ordered Ba1.875Ca0.125TeO5 [Aem2, no. 39]
functional: ML-HSE06
optical dielectric constant: 3.4

Zn2VO3(NO4) [Cc, no. 9]
functional: ML-HSE06
optical dielectric constant: 3.4

Bi6CrO12 [R-3, no. 148]
functional: ML-r2SCAN
optical dielectric constant: 9

AlIn3As4O16 [P-1]
functional: ML-r2SCAN
r2SCAN-calculated ε_inf: 3.5